Output of a DFT surrogate for known or invented materials

formula; space group; case; method; E_surf [J/m^2]
AgIn3P2Se2; P-4m2; (110) facet; ML-r2SCAN+rVV10; 0.67
Li2TiSeO6; P2/c; (120) facet; ML-r²SCAN; 0.74
BiSc3Te6; C2/m; (001) facet; ML-r2SCAN+rVV10; 0.34
LaAu6Al3; P1; (010) facet; ML-r²SCAN; 0.97
CaScNi2P3; R-3m; (01-12) facet; ML-r2SCAN+rVV10; 1.25
Ba8Nb3Sb5S5; R-3; (0001) facet; ML-r2SCAN+rVV10; 0.60
Hf2Zr3ZnSe2N6; P2_1; (11-2) facet; ML-r2SCAN+rVV10; 1.47
Ti2B2C; P6_3/mmc; (10-10) facet; ML-r²SCAN; 3.18
Ga12O17F; Cm; (021) facet; ML-r²SCAN; 0.89
TlAg3Cu4Cr8Te16; I-4; (112) facet; ML-r²SCAN; 0.37
ScZr5In3; P6_3/mcm; (10-11) facet; ML-r²SCAN; 1.64
Tl3TaNb2O6F6; Pc; (010) facet; ML-r²SCAN; 0.46
Rb2SbBr6; Fm-3m; (110) facet; ML-RPBE; 0.03
BaCo; P6_3/mmc; (21-31) facet; ML-r²SCAN; 0.39
Ag2HgSiSe4; I-4; (100) surface; ML-r2SCAN+rVV10; 0.46
CaIn2O3F; Cmcm; (112) facet; ML-PBEsol; 0.56
Sb2(TeO3)2(TeO4); C2/c; (110) surface; ML-r²SCAN; 0.29
Sr2ZnSeO6; I4/m; (001) facet; ML-r2SCAN+U+rVV10; 1.40
NaHg2InS4; I-42m; (101) facet; ML-r2SCAN+rVV10; 0.43
Pb8Cu8O19; P1; (121) surface; ML-r²SCAN; 0.54
LiEr3Hg2; Cmmm; (131) facet; ML-r²SCAN; 1.03
CaHoP2O6; Pc; (010) facet; ML-r²SCAN; 0.59
Ag2Al2O3S; C2; (11-2) facet; ML-r²SCAN; 0.98
KGdNiO3; Cmcm; (110) facet; ML-r2SCAN+U; 0.64
LaAgBi2; P4/nmm; (100) facet; ML-r2SCAN+rVV10; 0.97
Th3B2C3; P2/m; (101) facet; ML-r²SCAN; 1.31
LaSm2Th4Se7; P1; (1-11) facet; ML-r²SCAN; 0.73
Y2Rh2In; C2/c; (11-2) facet; ML-r2SCAN+rVV10; 1.40
Be2Si5N8; P2_1/m; (110) facet; ML-r2SCAN+rVV10; 2.46
Ba3Ca2ZrAg3Ir5; P4/nmm; (001) facet; ML-r²SCAN; 0.26
ordered Ta0.8Nb0.2; I4/m; (130) facet; ML-PBEsol; 2.78
HfTaNbON4; Cmc21; (110) surface; ML-r²SCAN; 1.19